Estimates from a network trained on simulations for real and hypothetical materials (not simulated directly)

We ran ML-r2SCAN+rVV10 with HSE06 band edges on rutile IrO2 (110) on top of cubic CrN (100) (remark: this method failed a lab check) and found that its electron barrier is 0.70 eV.